{"compound": "Y6Mg6InNi5", "space_group": "P-42m", "method": "ML-r²SCAN", "Drude plasma frequency [eV]": 3.0}
{"compound": "Ni2Bi4Pd15Au3", "space_group": "Imm2", "method": "ML-r²SCAN", "Drude plasma frequency [eV]": 3.1}